# Approximate values from a learned model for materials that may not exist (not first-principles results)

ML-r2SCAN predicts that triclinic Y8Co7CuSn24 intermetallic in P-1 has an estimated electronic band gap of 0.00 eV.
ML-r²SCAN+rVV10 predicts that orthorhombic Bi4P3S in Aea2 has an estimated electronic band gap of 0.00 eV.
ML-HSE06 on a learned potential's paths gives Ca migration by the interstitial mechanism in Ca3Al3NbSi2O14 in P321 (charge: 2, path: the easiest) a migration barrier of 0.38 eV.
ML-r²SCAN+rVV10 gives amorphous Al34Hf32La24Sr10 oxide (remark: a learned potential made the glass) a modulus of elasticity in tension of 107 GPa.
ML-r²SCAN with HSE06 band edges predicts that LaIr2/Si(110), with Ge segregation (remark: this method failed a lab check) has an n-type Schottky barrier height of 0.57 eV.
ML-r²SCAN+rVV10 predicts that PrMg2(100) (Fd-3m) on an AlInP2(100) (P-4m2) [zincblende (110)] substrate (remark: this method failed a lab check) has a work of separation of 1.93 J m-2.
ML-r²SCAN with HSE06 band edges predicts that interstitial H in Ga3BO6 in P-1 (in the growth that favours it most) (remark: further charges may be stable) has a formation energy (EF = Eg/2) of 0.29 eV.
ML-HSE06 gives triclinic barium hafnium sulfide Ba5Hf2S11 in P1 an estimated electronic band gap of 1.86 eV.